| crystal | symmetry | theory | bulk resistivity at room temperature [μΩ cm] |
|---|---|---|---|
| C2Mn2Sr | I4/mmm | ML-r²SCAN | 38.1 |
| Nd3SbSe2 | Immm | ML-PBEsol + SOC | 22.5 |